ML estimates for real and hypothetical materials (not simulated directly).

1. orthorhombic scandium rhenium boride (ScReB4) [Cmmm, no. 65]: ML-r2SCAN Pugh's ratio B/G 1.217
2. hexagonal Sc-Au-Al compound Sc3Au2Al3 [P-62m, no. 189]: ML-r2SCAN Pugh's ratio B/G 2.20